| formula | symmetry | system | method | remark | result |
|---|---|---|---|---|---|
| BiHg4Se2Cl5 | P-6 | - | ML-HSE06 | - | estimated bandgap energy 2.85 eV |
| Pd2Ru9 | P21/c | (110) surface | ML-r2SCAN | - | E_ads(F) from r2SCAN -0.72 eV |
| Na2BaSnV2O8 | P-3 | (01-11) surface | ML-r²SCAN+U | - | ionisation energy 4.99 eV |
| Na2PaPuSe4 | P-1 | (010)-oriented surface | ML-r²SCAN+rVV10 | - | vacuum work function 2.88 eV |
| amorphous ZnO-SnO2-Bi2O3 (43.9 mol% SnO2 and 2 mol% Bi2O3, balance ZnO) | - | - | ML-r²SCAN+rVV10 | a learned potential made the glass | mass density (ρ) 6.33 g/cm³ |
| amorphous Si34Se33S18Ge15 | - | - | ML-HSE06 | a learned potential made the glass | estimated band gap E_g excluding band-tail states 2.33 eV |
| Th4InHg | I422 | (112)-oriented surface | ML-r²SCAN+rVV10 | - | vacuum work function 3.51 eV |
| amorphous Hf51Ge39Zn10 oxide | - | - | ML-r²SCAN+rVV10 | a learned potential made the glass | mass density (ρ) 7.06 g/cm³ |